Formula & Functional & Work per unit area to rigidly separate the interface [J/m^2] \\
\hline
monolayer ZrNCl on PdBi2 & ML-r2SCAN+rVV10 & 0.29 \\
antimonene monolayer on a Pt3Sn(111) electrode & ML-r2SCAN+rVV10 & 1.66 \\
MoSe2 monolayer on a VTe2 electrode & ML-r2SCAN+rVV10 & 0.30 \\
phosphorene monolayer on a Tl(0001) electrode & ML-r2SCAN+rVV10 & 0.54 \\
Sb2Te3 monolayer on a TiSe2 electrode & ML-r2SCAN+rVV10 & 0.27 \\
monolayer PdS2 on Rh(100) & ML-r2SCAN+rVV10 & 2.53 \\
phosphorene monolayer on a WSi2(110) electrode & ML-r2SCAN+rVV10 & 1.93 \\
BiOI monolayer on an In(101) electrode & ML-r2SCAN+rVV10 & 0.32 \\
monolayer h-BN on Td-WTe2 & ML-r2SCAN+rVV10 & 0.25 \\
PdSe2 monolayer on an Au(111) electrode & ML-r2SCAN+rVV10 & 0.83 \\
MoS2 monolayer on a Pt(110) electrode & ML-r2SCAN+rVV10 & 1.75 \\
Bi2Se3 monolayer on an Y(10-10) electrode & ML-r2SCAN+rVV10 & 5.86 \\
WSSe monolayer (Se side down) on a CoSi2(110) electrode & ML-r2SCAN+rVV10 & 0.45 \\
monolayer GaTe on ZrSiS & ML-r2SCAN+rVV10 & 0.29 \\
monolayer ZrNCl on HfTe2 & ML-r2SCAN+rVV10 & 0.20 \\
PtSe2 monolayer on a VS2 electrode & ML-r2SCAN+rVV10 & 0.31 \\